Estimates from a network trained on simulations for materials that may not exist (not calculations).

* Al$_4$Cr$_5$ (I4/mmm): ML-DFT-LDA K$_0$ 173 GPa
* LuN$_2$Sc (R$\bar{3}$m): ML-r2SCAN meta-GGA formation energy per atom -2.1 eV atom⁻¹
* Cu$_3$Si$_2$ (P$\bar{3}$m1), (0001) face: ML-DFT-LDA surface energy γ 1.1 J/m^2
* two-layer AgTe$_2$Br: ML-r2SCAN+rVV10 (remark: this method failed a lab check) interfacial work of separation 0.34 J/m^2
* melt-quenched amorphous barium lutetium oxide (Ba$_{0.78}$Lu$_{0.22}$O$_{1.11}$): ML-r2SCAN meta-GGA (remark: a learned potential made the glass) static relative permittivity 17
* Zn$_{0.4375}$Cd$_{0.125}$Mg$_{0.4375}$S$_{0.125}$Se$_{0.8125}$Te$_{0.0625}$/In$_{0.25}$Al$_{0.6875}$Ga$_{0.0625}$As heterojunction, pseudomorphic on In$_{0.9375}$Ga$_{0.0625}$P(110): ML-HSE06 + spin-orbit coupling (remark: this method failed a lab check) band offset VBM(Zn$_{0.4375}$Cd$_{0.125}$Mg$_{0.4375}$S$_{0.125}$Se$_{0.8125}$Te$_{0.0625}$) − VBM(In$_{0.25}$Al$_{0.6875}$Ga$_{0.0625}$As) -1.0 eV
* Ba$_3$O$_9$W$_2$ (C2/c): ML-r2SCANh static dielectric constant κ 32
* beta-lithium gallate, (011) face: ML-r2SCAN meta-GGA surface energy γ 1.4 J/m^2
* In$_2$K$_4$O$_{21}$Si$_8$ (P2$_1$/c): ML-r2SCAN meta-GGA K$_0$ 66 GPa
* GeO$_4$Ti (P$\bar{1}$): ML-r2SCAN meta-GGA K$_0$ 198 GPa
* KCl$_3$ (potassium trichloride) (Pnma), interstitial H: ML-r2SCAN+rVV10 with HSE06 band edges (remark: further charges may be stable) (+/0) charge transition level above the VBM 1.8 eV
* B$_6$Ba$_2$MgO$_{12}$ (P$\bar{1}$), (001) face, from the bulk band edges: ML-HSE06 hybrid DFT ionization potential (IP) 6.9 eV
* BaFeO$_{12}$P$_3$Sn (R$\bar{3}$): ML-r2SCAN+U (remark: without LO-TO splitting) highest Γ-point phonon frequency 1201 cm-1
* P-4m2 Ga2AsP(100) [zincblende (110)] on Imma Zn2SnO4(100) [spinel (110)]: ML-r2SCAN+rVV10 (remark: this method failed a lab check) separation work 1.5 J/m^2
* Ni3Ir (Pm-3m): ML-r2SCAN meta-GGA K$_0$ 243 GPa
* HfInN$_2$Sr$_8$ (C2/m): ML-r2SCAN+rVV10 K$_0$ 24 GPa
* orthorhombic barium disilicate (100) with a tetragonal tellurium dioxide (101) overlayer: ML-r2SCAN+rVV10 with HSE06 band edges band offset VBM(TeO$_2$) − VBM(BaSi$_2$O$_5$) 0.4 eV
* Se$_3$TeZn$_4$ (P$\bar{4}$3m), interstitial Zn diffusion, ion charge: 2, path: the easiest: ML-r2SCAN+rVV10 on a learned potential's paths activation energy for migration 0.5 eV
* NaLuTe2 (R-3m): ML-r2SCAN+rVV10 formation energy per atom -1.5 eV atom⁻¹
* PtSn$_7$Zn$_2$ (I4/mmm): ML-r2SCAN meta-GGA K$_0$ 64 GPa
* BFeOs$_2$ (I4mm): ML-r2SCAN meta-GGA estimated energy band gap 0.0 eV
* melt-quenched amorphous Te-Ge-Sb-Si (29 at.% Ge, 6 at.% Sb and 4 at.% Si, balance Te): an ML model of a learned potential density ρ 5.3 g/cm^3
* MgZn2Te4Se2 (P-31c): ML-r2SCAN, without spin-orbit coupling, averaged at 300 K, over all directions average hole effective mass 0.5 mₑ
* amorphous In27Zr10Te63: ML-r2SCAN+rVV10 (remark: a learned potential made the glass) density ρ 5.7 g/cm^3
* Ta3N5 (Cmcm), interstitial N: ML-r2SCAN with HSE06 band edges (remark: further charges may be stable) (+/0) charge transition level above the VBM 1.1 eV
* Al$_8$AsCd$_8$N$_7$O$_8$ (P1): ML-r2SCAN meta-GGA high-frequency dielectric constant ε$_∞$ (r2SCAN) 5.1
* H$_3$Lu$_2$O$_3$Se$_3$Y (P2$_1$/c): ML-r2SCAN+rVV10 estimated energy band gap 2.6 eV
* N$_{10}$W$_3$Zr$_3$ (I$\bar{4}$m2): ML-HSE06 hybrid DFT estimated energy band gap 1.3 eV
* K$_2$MnF$_5$ (potassium pentafluoromanganate(III)) (P4/mmm): ML-r2SCAN+U K$_0$ 34 GPa
* Cu6NbVTe8 (P-42m): ML-HSE06 hybrid DFT estimated energy band gap 1.3 eV
* amorphous Ba2Y2O5 on 4H-SiC: ML-r2SCAN with hybrid band edges (remark: a learned potential made the glass; this method failed a lab check) conduction band offset (Ba$_2$Y$_2$O$_5$ relative to 4H-SiC) -0.3 eV
* Sc2Ga6FeB7O24 (R-3m): ML-r2SCAN+rVV10 effective mass of electrons 32 mₑ